Properties predicted by machine learning for known or invented materials (not simulated directly).

Crystal & Method & Remark & Refractive index n at λ = 633 nm \\
\hline
non-crystalline Ge0.59Ta0.41O2.205 & ML-r²SCAN with HSE06's shift & a learned potential made the glass; this method failed a lab check & 1.845 \\
amorphous (SiO$_{2}$)$_{0.836}$(Ta$_{2}$O$_{5}$)$_{0.058}$(GeO$_{2}$)$_{0.106}$ & ML-r²SCAN with HSE06's shift & a learned potential made the glass; this method failed a lab check & 1.540 \\